ML estimates (not calculations):

Task: estimate the ML-HSE06 with spin–orbit coupling result for the InxGa1−xAs (x = 0.8125)–InAs1−xPx (x = 0.25) heterointerface (substrate: InP(001)) (remark: this method failed a lab check).
Answer: conduction band offset (InAs0.75P0.25 relative to In0.8125Ga0.1875As) 0.1 eV